Surrogate-model predictions

When a K<sub>i</sub>-Cu<sub>Ti</sub> pair in rutile (titanium dioxide) is calculated with ML-estimated HSE (remark: shallow levels aren't counted), the trap level E<sub>t</sub> − E<sub>v</sub> (+/0) is 0.4 eV.
We ran ML-predicted HSE on a Pt<sub>Si</sub>-Ag<sub>Si</sub> pair in silicon-I (remark: shallow levels aren't counted) and found that its trap level E<sub>t</sub> − E<sub>v</sub> (0/-) is 0.62 eV.
We ran ML-predicted HSE on a Cu<sub>i</sub>-Ag<sub>Sn</sub> pair in rutile tin dioxide (P4<sub>2</sub>/mnm) (remark: shallow levels aren't counted) and found that its trap level E<sub>t</sub> − E<sub>v</sub> (0/-) is 1.59 eV.
When a Mo<sub>Zr</sub>-B<sub>Zr</sub> pair in monoclinic zirconia is calculated with ML-estimated HSE (remark: shallow levels aren't counted), the trap level E<sub>t</sub> − E<sub>v</sub> (-/2-) is 4.65 eV.
When Ta on Hf's site next to interstitial Cu in HfO2 (Pca21) is calculated with surrogate HSE (remark: shallow levels aren't counted), the trap level E<sub>t</sub> − E<sub>v</sub> (4+/3+) is 0.53 eV.
We ran surrogate HSE on O on Si's site next to interstitial N in zinc-blende SiGe (F-43m) (an ordered alloy) (remark: shallow levels aren't counted) and found that its trap level E<sub>t</sub> − E<sub>v</sub> (0/-) is 0.87 eV.
We ran ML-predicted HSE on Ba on W's site next to C on S's site in 2H-WS2 (P63/mmc) (remark: shallow levels aren't counted) and found that its trap level E<sub>t</sub> − E<sub>v</sub> (0/-) is 0.69 eV.
We ran ML-HSE on a Be<sub>Ga</sub>-Al<sub>In</sub> pair in IGZO (P2/m) (an ordered alloy) (remark: shallow levels aren't counted) and found that its trap level E<sub>t</sub> − E<sub>v</sub> (+/0) is 0.33 eV.